ML estimates:

1. monoclinic Sr2CaMoO6 (space group No. 14), Zr on the Mo site: ML-HSE (remark: further charges may be stable) E(0/-1) - E_VBM 1.09 eV
2. CaZr10NbO9 (space group R3), neutral Nb vacancy, Nb-rich: ML-r²SCAN E_form 1.78 eV
3. monoclinic Al3Zn3Cu3Hg2Te9S2 (space group No. 5), temperature: 300: ML-r²SCAN average LTC at 300 K excluding isotope scattering, from r2SCAN Boltzmann transport calculations 1.60 W/m·K
4. trigonal Nb2Al2C (space group No. 164), (01-13) facet: ML-r²SCAN surface energy 1.73 J/m^2
5. monoclinic GdScCuTeO7 (space group No. 11): ML-r²SCAN hole mass 8.1 m0
6. interface between Ga(010) and rutile-structured IrO2(101): ML-r2SCAN+rVV10 (remark: this method failed a lab check) work of separation 2.57 J/m^2
7. monoclinic SrReB8Pb2O18 (space group No. 8): ML-r²SCAN predicted electronic band gap 1.43 eV
8. Ta3Sr on amorphous HfSiO4: ML-r²SCAN (remark: a learned potential made the glass) work of adhesion Wad for rigid separation 2.07 J/m^2